ML-DFT-r2SCAN predicts that Ca4Tl3Zn3Pd2 (P312, trigonal) has an rms band velocity at the Fermi level of 5.36 ×10⁵ m/s.